Properties predicted by machine learning (not first-principles results).

crystal & method & remark & work of adhesion (at most twice the metal's surface energy) [J/m²] \\
\hline
Pt(111) on NaCl(110) (rock salt structure) & ML-r2SCAN+rVV10 & this method failed a lab check & 0.63 \\